# Estimates from a network trained on simulations for materials that may not exist

When Sc4Nb2CuB12C5 [R3m] is calculated with ML-r2SCAN, the bulk modulus is 235 GPa.